Estimates, from a fitted model

For each compound: ML-estimated high-frequency permittivity; ML-estimated highest Raman-active frequency [cm⁻¹]; ML-estimated formation energy [eV/atom]; ML-estimated volume per atom [Å³]
MnP2S6 5.8 591 -0.50 21.9
MnBi0.72Sb1.28Te4 27.8 165 -0.25 30.6
terbium bismuth oxide (TbBiO3) 5.1 610 -2.5 15.25
YRbSeS 4.64 252 -2.1 28.6
P1.6As6.4O8.1 4.13 955 -1.3 17.42
Na2SiBr2O8 2.75 923 -1.1 13.94
monoclinic BiAl3O6 (space group C2) 3.43 955 -2.8 12.03
aluminum indium nitride (Al0.86In0.14N) 4.42 803 -1.4 11.05
orthorhombic neodymium rhodium sulfide (NdRhS3) (space group Pnma) 12.0 358 -1.4 18.79
Li3K2As3O10 2.53 944 -2.0 14.09
RbGa(CrO4)2 3.65 977 -1.9 15.82
Fe3S7H2Cu3 9.0 955 -0.43 17.37
BaAg2HfS4 5.8 369 -1.3 24.0
LaLi6B3O9 2.78 1374 -2.7 10.17
aluminum gallium nitride (Al0.16Ga0.84N) 4.90 743 -0.9 11.31
potassium aluminum selenide (KAlSe2) 4.08 406 -1.4 28.3
palladium bromide (PdBr4) 7.0 280 -0.26 28.5
indium chloride (InCl3) 3.16 309 -1.4 26.5
HfK2B2O6 2.94 1228 -2.9 12.84
Nb5Mn4Li3Ge3O24 4.50 881 -2.5 11.21
barium lanthanum aluminum oxide (BaLaAlO4) 3.75 764 -3.5 14.99
barium iron copper oxide (Ba2Fe12Cu2O22) 5.5 728 -1.8 11.60
TeCl1.94Br0.06 5.0 318 -0.51 30.2
Zn2.78Mn0.2O4 4.31 687 -1.6 11.59
DyBrO4 3.39 800 -1.5 14.85
Te4Sb2Ge2S 32.2 231 -0.21 28.2
Zn3DyI3Cl6 3.41 340 -1.5 31.3
lead tin telluride (Pb0.7Sn0.3Te) 37.2 36.0 -0.35 32.7
SbP 23.7 307 -0.04 23.9
scandium aluminum oxide (Sc0.23Al0.69O) 4.93 746 -3.1 11.21
As2F6 2.27 686 -2.2 16.48
potassium rubidium copper oxide (K0.1Rb0.9CuO2) 3.40 715 -1.1 19.12